| crystal | space group | theory | remark | result |
|---|---|---|---|---|
| MoYN3 (100) | Pna21 | ML-r2SCAN meta-GGA | - | IP 5.6 eV |
| film of CuPd(110) on LiCl(110) (rock salt type) | - | ML-r²SCAN+rVV10 | this method failed a lab check | interface separation energy 0.7 J/m^2 |